{"formula": "SrMgO2", "sg": "Cmcm", "case": "Mg on Sr's site", "xc": "ML-r2SCAN with HSE06 band edges", "remark": "further charges may be stable", "ε(0/+) − E_v [eV]": 0.75}
{"formula": "orthorhombic Ba2 Ga1 Te5 Y1", "sg": "Cmc2_1, #36", "case": "fluorine-on-tellurium substitution (F_Te)", "xc": "ML-hybrid DFT (HSE06)", "remark": "further charges may be stable", "ε(0/+) − E_v [eV]": 1.07}
{"formula": "monoclinic strontium pyrovanadate", "sg": "P2_1/c, #14", "case": "missing oxygen atom (Va_O)", "xc": "ML-hybrid DFT (HSE06)", "remark": "further charges may be stable", "ε(0/+) − E_v [eV]": 4.27}
{"formula": "beta-calcium tetraborate", "case": "carbon-on-oxygen substitution (C_O)", "xc": "ML-r2SCAN with HSE06 band edges", "remark": "further charges may be stable", "ε(0/+) − E_v [eV]": 2.29}
{"formula": "orthorhombic germanium dioxide", "sg": "Pbcn, #60", "case": "gallium-on-germanium substitution (Ga_Ge)", "xc": "ML-hybrid DFT (HSE06)", "remark": "further charges may be stable", "ε(0/+) − E_v [eV]": 0.18}
{"formula": "tetragonal calcium molybdate", "sg": "I4_1/a, #88", "case": "barium-on-calcium substitution (Ba_Ca)", "xc": "ML-r2SCAN with HSE06 band edges", "remark": "further charges may be stable", "ε(0/+) − E_v [eV]": 0.91}
{"formula": "Al2SbAs", "sg": "I-42d", "case": "Sb on Al's site", "xc": "ML-DD-RSH-CAM", "remark": "further charges may be stable", "ε(0/+) − E_v [eV]": 1.18}
{"formula": "Cu2ZnSnS4", "sg": "I-42m", "case": "Sn on Zn's site", "xc": "ML-hybrid DFT (HSE06)", "remark": "further charges may be stable", "ε(0/+) − E_v [eV]": 0.69}
{"formula": "orthorhombic Mg1 S3 Zn2", "sg": "Imm2, #44", "case": "gadolinium-on-zinc substitution (Gd_Zn)", "xc": "ML-hybrid DFT (HSE06)", "remark": "further charges may be stable; 4f levels left out", "ε(0/+) − E_v [eV]": 3.55}
{"formula": "trigonal B1 Li1 Mg1 N3 Y1", "sg": "P3m1, #156", "case": "sulfur-on-nitrogen substitution (S_N)", "xc": "ML-hybrid DFT (HSE06)", "remark": "further charges may be stable", "ε(0/+) − E_v [eV]": 3.01}
{"formula": "rhombohedral Cd1 N3 O6 Tl1", "sg": "R3, #146", "case": "indium-on-cadmium substitution (In_Cd)", "xc": "ML-r2SCAN with HSE06 band edges", "remark": "further charges may be stable", "ε(0/+) − E_v [eV]": 2.61}
{"formula": "cubic dibarium silicide", "sg": "Fm-3m, #225", "case": "phosphorus-on-silicon substitution (P_Si)", "xc": "ML-hybrid DFT (HSE06)", "remark": "further charges may be stable", "ε(0/+) − E_v [eV]": 0.39}
{"formula": "hexagonal Al3 C3 Sc1", "sg": "P6_3/mmc, #194", "case": "hydrogen in an interstitial position (H_i)", "xc": "ML-hybrid DFT (HSE06)", "remark": "further charges may be stable", "ε(0/+) − E_v [eV]": 0.73}
{"formula": "monoclinic O4 Pd1 Si1", "sg": "C2/m, #12", "case": "phosphorus-on-silicon substitution (P_Si)", "xc": "ML-hybrid DFT (HSE06)", "remark": "further charges may be stable", "ε(0/+) − E_v [eV]": 2.25}
{"formula": "AgZnInSe3", "sg": "Cm, #8", "case": "Dy dopant on an Ag site", "xc": "ML-r2SCAN+rVV10 with HSE06 band edges", "remark": "further charges may be stable; 4f levels left out", "ε(0/+) − E_v [eV]": 0.91}
{"formula": "cubic Mg4 S1 Se3", "sg": "Pm-3m, #221", "case": "fluorine-on-selenium substitution (F_Se)", "xc": "ML-r2SCAN+rVV10 with HSE06 band edges", "remark": "further charges may be stable", "ε(0/+) − E_v [eV]": 2.76}
{"formula": "tetragonal Ba1 Ca3 O5 Sr1", "sg": "I4/m, #87", "case": "strontium self-interstitial (Sr_i)", "xc": "ML-hybrid DFT (HSE06)", "remark": "further charges may be stable", "ε(0/+) − E_v [eV]": 4.48}
{"formula": "TeSO6", "sg": "P-1", "case": "F on S's site", "xc": "ML-r2SCAN with HSE06 band edges", "remark": "further charges may be stable", "ε(0/+) − E_v [eV]": 1.60}
{"formula": "tetragonal Al2 Ge1 Se1", "sg": "I-42d, #122", "case": "silicon-on-aluminum substitution (Si_Al)", "xc": "ML-hybrid DFT (HSE06)", "remark": "further charges may be stable", "ε(0/+) − E_v [eV]": 1.59}
{"formula": "orthorhombic distrontium silicide", "sg": "Pnma, #62", "case": "phosphorus-on-silicon substitution (P_Si)", "xc": "ML-DD-RSH-CAM", "remark": "further charges may be stable", "ε(0/+) − E_v [eV]": 0.79}
{"formula": "Cd3MnSe4", "sg": "P-43m", "case": "P on Mn's site", "xc": "ML-r2SCAN+rVV10 with HSE06 band edges", "remark": "further charges may be stable", "ε(0/+) − E_v [eV]": 1.53}
{"formula": "monoclinic Al4 O8 Ti1", "sg": "C2/m, #12", "case": "niobium-on-titanium substitution (Nb_Ti)", "xc": "ML-r2SCAN with HSE06 band edges", "remark": "further charges may be stable", "ε(0/+) − E_v [eV]": 3.28}
{"formula": "hexagonal O2 Sc2 Te1", "sg": "P6_3/mmc, #194", "case": "scandium self-interstitial (Sc_i)", "xc": "ML-hybrid DFT (HSE06)", "remark": "further charges may be stable", "ε(0/+) − E_v [eV]": 0.87}
{"formula": "tetragonal As1 Ba1 F1 Se1", "sg": "P4/nmm, #129", "case": "missing fluorine atom (v_F)", "xc": "ML-hybrid DFT (HSE06)", "remark": "further charges may be stable", "ε(0/+) − E_v [eV]": 0.81}